Estimates, from a fitted model

# ML-estimated hardness [GPa]; ML-estimated thermal conductivity λ [W/(m K)]; ML-estimated volume per atom [Å³/atom]
Ti2Rh 4.23 22.2 15.39
NiSnN2 10.2 24.0 11.12
KH2AsS4 1.02 1.33 21.5
Si0.66In0.34 3.65 35.9 20.4
Tb2Co2Si2C 7.0 9.5 15.66
BaCo2Sn9 2.87 10.4 24.2
N(FeC)2 12.3 16.2 9.13
Ni0.1Au0.9 (Fm-3m, cubic) 1.94 110 16.31